Estimates for ideal, clean interfaces

SnO2 (100) (P4_2/mnm)/KI (100) (Fm-3m) interface / surrogate r2SCAN+rVV10 / interfacial work of separation: 0.5 J m⁻²
YFeO3 (001) (Pnma)/Bi2Al4O9 (010) (Pbam) interface / surrogate r2SCAN+rVV10 / interfacial work of separation: 0.9 J m⁻²